Machine-learning estimates, not calculations

Crystal	Space group	System	Theory	Binding energy (positive if they attract) (Te_O(0) + W_Hf(+2) → Te_O–W_Hf(+2)) [eV]
o-hafnium oxide	Pca21, no. 29	nearest-neighbor Te_{O}–W_{Hf} pair	ML-hybrid DFT (HSE06)	1.1